Estimates for ideal, clean interfaces

Calculations on I4/mmm Pt2Si(100) on Fm-3m ScSe(100) with ML-r2SCAN+rVV10 yield a W_sep of 2.09 J/m2.
Calculations on KCl(110) with a KHoS2(10-14) overlayer with ML-r2SCAN+rVV10 yield a W_sep of 0.43 J/m2.
With ML-r2SCAN+rVV10, we obtain for Rb2O(111) with a ScSi(010) overlayer (remark: this method failed a lab check: work of separation) a W_sep of 0.45 J/m2.
With ML-r2SCAN+rVV10, we obtain for Li2O(111) with an As(0001) overlayer (remark: this method failed a lab check: work of separation) a W_sep of 0.3 J/m2.
With ML-r2SCAN+rVV10, we obtain for R-3m Ba3As2O8(01-12) on P4/nmm Bi2OS2(001) a W_sep of 0.47 J/m2.
With ML-r2SCAN+rVV10, we obtain for Cd(0001) on top of Si-terminated La2SiO5(010) (X1 oxyorthosilicate structure) (remark: this method failed a lab check: a work of adhesion's change between two substrates) a W_sep of 0.43 J/m2.
Calculations on IrAs3(110) with a Mo5Si3(110) overlayer with ML-r2SCAN+rVV10 (remark: this method failed a lab check: work of separation) yield a W_sep of 3.12 J/m2.
Calculations on RbAlF4(001) with a Bi2Ir2O7(100) overlayer with ML-r2SCAN+rVV10 (remark: this method failed a lab check: work of separation) yield a W_sep of 0.61 J/m2.